Rough figures, taken from calculations and perturbed at random

c-Si, Ga-C pair (Ga_{Si}–C_{Si}) by approximate HSE → E_b (positive if bound) for (C_{Si}-Ga_{Si})[−] formed from C_{Si}[0] + Ga_{Si}[−] -0.1 eV
monoclinic HfO₂, La-C pair (La_{Hf}–C_{O}) by approximate HSE → E_b (positive if bound) for (C_{O}-La_{Hf})[−] formed from C_{O}[0] + La_{Hf}[−] 0.87 eV
wurtzite AlN in P63mc, Li on Al's site next to a vacancy of N by approximate HSE → E_b (positive if bound) for (Li_{Al}-V_{N})[−] formed from Li_{Al}[2−] + V_{N}[+] 2.4 eV
4H-SiC, F-Al pair (F_{C}–Al_{Si}) by approximate HSE → E_b (positive if bound) for (Al_{Si}-F_{C})[2+] formed from Al_{Si}[−] + F_{C}[3+] 2.04 eV
α-quartz SiO₂, vacancy-Sn pair (V_{Si}–Sn_{Si}) by approximate HSE (remark: Sn_Si–v_Si(-4) may not be converged; Sn_Si–v_Si can rearrange into a lower defect; v_Si(-4) may not be converged) → E_b (positive if bound) for (Sn_{Si}-V_{Si})[4−] formed from Sn_{Si}[0] + V_{Si}[4−] 2.08 eV
anatase TiO₂ in I4₁/amd, no. 141, vacancy-Nb pair (V_{Ti}–Nb_{Ti}) by approximate HSE (remark: the host may rearrange around Nb_Ti–v_Ti(0); the host may rearrange around v_Ti(0)) → E_b (positive if bound) for neutral defects 1.86 eV
wurtzite ZnO in P63mc, S on O's site next to Sn on Zn's site by approximate HSE → E_b (positive if bound) for (S_{O}-Sn_{Zn})[0] formed from S_{O}[0] + Sn_{Zn}[+] + e⁻ -0.44 eV
monoclinic ZrO₂ in P2₁/c, no. 14, zirconium–oxygen divacancy (V_{Zr}–V_{O}) by approximate HSE (remark: v_Zr can rearrange into a lower defect) → E_b (positive if bound) for (V_{O}-V_{Zr})[3−] formed from V_{O}[+] + V_{Zr}[4−] 1.04 eV
zinc-blende GaAs in F-43m, In on Ga's site next to a vacancy of Ga by approximate HSE (remark: In_Ga–v_Ga can rearrange into a lower defect; v_Ga can rearrange into a lower defect) → E_b (positive if bound) for (In_{Ga}-V_{Ga})[0] formed from In_{Ga}[0] + V_{Ga}[0] -0.28 eV
zinc-blende CdTe, vacancy-Na pair (V_{Cd}–Na_{Cd}) by approximate HSE → E_b (positive if bound) for (Na_{Cd}-V_{Cd})[3−] formed from Na_{Cd}[−] + V_{Cd}[2−] -0.77 eV
bixbyite In₂O₃ in Ia3̄, no. 206, H-Ti pair (Hᵢ–Ti_{In}) by approximate HSE → E_b (positive if bound) for Fermi level at the host's own trapped hole's level -0.13 eV
zinc-blende InP in F-43m, Zn on In's site next to a vacancy of P by approximate HSE → E_b (positive if bound) for (Zn_{In}-V_{P})[0] formed from Zn_{In}[−] + V_{P}[+] 1.05 eV
beta-Ga2O3 in C2/m, Si on Ga's site next to Ti on Ga's site by approximate HSE → E_b (positive if bound) for (Si_{Ga}-Ti_{Ga})[2+] formed from Si_{Ga}[+] + Ti_{Ga}[+] -0.27 eV
hexagonal BN, vacancy-Mg pair (V_{N}–Mg_{B}) by approximate HSE → E_b (positive if bound) for (Mg_{B}-V_{N})[+] formed from Mg_{B}[0] + V_{N}[+] 3.63 eV
argutite (GeO₂), Sb-As pair (Sb_{Ge}–As_{Ge}) by approximate HSE → E_b (positive if bound) for neutral defects 0.54 eV
diamond (C), Sn-N pair (Sn_{C}–N_{C}) by approximate HSE → E_b (positive if bound) for (N_{C}-Sn_{C})[+] formed from N_{C}[+] + Sn_{C}[0] 1.69 eV
alpha-SnO in P4/nmm, F on O's site next to Ga on Sn's site by approximate HSE → E_b (positive if bound) for Fermi energy at mid-gap 0.18 eV
wurtzite BeO, H-B pair (Hᵢ–B_{Be}) by approximate HSE → E_b (positive if bound) for (B_{Be}-Hᵢ)[0] formed from B_{Be}[+] + Hᵢ[−] 1.49 eV
α-Al2O3 in R-3c, Ca on Al's site next to Hf on Al's site by approximate HSE → E_b (positive if bound) for (Ca_{Al}-Hf_{Al})[2−] formed from Ca_{Al}[−] + Hf_{Al}[−] -0.12 eV
InGaZnO₄ in P2/m, no. 10, zinc divacancy (V_{Zn}–V_{Zn}), ordered mixed crystal by approximate HSE (remark: v_Zn–v_Zn(0) can rearrange into a lower defect; v_Zn–v_Zn can rearrange into a lower defect; the host may rearrange around v_Zn(0)) → E_b (positive if bound) for neutral defects 2.03 eV
CuAu-I ordered In₀.₅Ga₀.₅As, vacancy-Zn pair (V_{In}–Zn_{Ga}), ordered mixed crystal by approximate HSE (remark: Zn_Ga–v_In(0) can rearrange into a lower defect; the host may rearrange around Zn_Ga–v_In(0); v_In can rearrange into a lower defect) → E_b (positive if bound) for (Zn_{Ga}-V_{In})[0] formed from Zn_{Ga}[−] + V_{In}[0] + h⁺ 1.09 eV
β-Si3N4 in P63/m, vacancy of N next to a vacancy of Si by approximate HSE (remark: v_Si can rearrange into a lower defect) → E_b (positive if bound) for (V_{N}-V_{Si})[+] formed from V_{N}[+] + V_{Si}[0] 3.07 eV
wurtzite GaN in P6₃mc, no. 186, P-Li pair (P_{N}–Li_{Ga}) by approximate HSE (remark: Li_Ga–P_N can rearrange into a lower defect) → E_b (positive if bound) for Fermi energy at mid-gap 0.56 eV
periclase (MgO), vacancy-N pair (V_{O}–N_{O}) by approximate HSE (remark: N_O–v_O(+5) may not be converged) → E_b (positive if bound) for (N_{O}-V_{O})[5+] formed from N_{O}[3+] + V_{O}[2+] -1.06 eV
2H-MoS2 in P63/mmc, vacancy of Mo next to a vacancy of Mo by approximate HSE (remark: v_Mo–v_Mo can rearrange into a lower defect) → E_b (positive if bound) for (V_{Mo}-V_{Mo})[2−] formed from V_{Mo}[−] + V_{Mo}[−] 2.3 eV
hafnon (HfSiO₄), vacancy-Si pair (V_{Hf}–Si_{Hf}) by approximate HSE → E_b (positive if bound) for (Si_{Hf}-V_{Hf})[−] formed from Si_{Hf}[0] + V_{Hf}[−] 2.52 eV
rutile SnO2 in P42/mnm, F on O's site next to Sb on Sn's site by approximate HSE → E_b (positive if bound) for neutral defects -0.15 eV
zinc-blende Si₀.₅Ge₀.₅, H-B pair (Hᵢ–B_{Si}), ordered mixed crystal by approximate HSE (remark: B_Si–H_i(0) can rearrange into a lower defect; B_Si(-1) can rearrange into a lower defect) → E_b (positive if bound) for (B_{Si}-Hᵢ)[0] formed from B_{Si}[−] + Hᵢ[+] 0.93 eV
ordered Hf₀.₅Zr₀.₅O₂ in Pc, no. 7, H-Mg pair (Hᵢ–Mg_{Hf}), ordered mixed crystal by approximate HSE (remark: the host may rearrange around Mg_Hf–H_i(+2); a lower state of Mg_Hf–H_i(+2) may be missing; the host may rearrange around Mg_Hf(+1); a lower state of Mg_Hf(+1) may be missing) → E_b (positive if bound) for (Mg_{Hf}-Hᵢ)[2+] formed from Mg_{Hf}[+] + Hᵢ[+] 0.48 eV
diamond-cubic Ge in Fd3̄m, no. 227, Si-C pair (Si_{Ge}–C_{Ge}) by approximate HSE → E_b (positive if bound) for neutral defects -0.42 eV